NaAuCl4 (C2/c, monoclinic) by ML-r²SCAN+rVV10 shifted to the HSE06 gap -> onset of direct absorption at 10 per μm 3.4 eV
RaAlF5 (P212121) by ML-r²SCAN -> largest shear thickness coupling k2 1 %
V3RhAu2 (P4/mmm, tetragonal) by ML-r²SCAN -> Young's modulus 196 GPa
P-6m2 NbN(10-10) on P3121 Te(10-10) by ML-r²SCAN+rVV10 -> shortest distance across 2.8 Å
Ag2ScSbO5 (I4/mmm, tetragonal) by ML-r²SCAN+rVV10 -> highest longitudinal phonon frequency at gamma 789 cm-1
CaScMg14 (P-6m2, hexagonal) by ML-r²SCAN -> Poisson ratio 0.29
Zr2AuGa3 (Pmm2, orthorhombic) by ML-r²SCAN (remark: probably metallic, and in good metals electrons carry most of the heat) -> minimum lattice thermal conductivity 0.83 W/(m K)
Tl2PuCl6 (Fm-3m, cubic) by ML-r²SCAN+rVV10 -> magnon bandwidth 1.8 meV
La5Te4S (I4/mmm, tetragonal) by ML-r²SCAN+rVV10 -> permittivity at 633 nm (ε2) 3
Nb16CrZn7B8 (P-6m2, hexagonal) by ML-GGA-PBEsol -> lead of parallel spins over the best other order -3 meV per magnetic atom
Hf3Cu (P4/mmm, tetragonal) by ML-r²SCAN -> formation energy with spin-orbit coupling 0.0 eV/atom
BaMn3Ti18O38 (P-1, triclinic) by ML-HSE -> predicted least direct gap 1.1 eV
C8Au2Br4S2 (C2/c) by ML-r²SCAN+rVV10 shifted to the HSE06 gap -> birefringence at long wavelengths 0.7
EuCu2SiS4 (I-42m, tetragonal) by ML-r²SCAN -> electron density of states mass 0.4 m_e
MoAu3Ir4 (I4/mmm, tetragonal) by ML-r²SCAN -> volume 16 Å³ per atom
Y6ZnN2 (I4/mmm) by ML-r²SCAN+rVV10 -> reflectance (650 nm) 45 %